Machine-learning estimates, not calculations

[estimated r²SCAN+rVV10] scandium monosilicide (111) [Cmcm] with a sodium(100) [Im3̄m] overlayer: work of separation = 0.82 J/m2
[estimated r²SCAN+rVV10] Nb₆C₅(111̄) [C2/m] with a Ni₃Sn₄(001) [C2/m] overlayer: work of separation = 2.81 J/m2